Formula	Space group	Case	Theory	Result
SnCo2Se3	P41212	neutral Se vacancy, Se-rich	ML-r²SCAN	defect formation energy 2.39 eV
Ag₂RhSr₈	C2/c, No. 15	-	ML-r²SCAN+rVV10	predicted electronic band gap 0.00 eV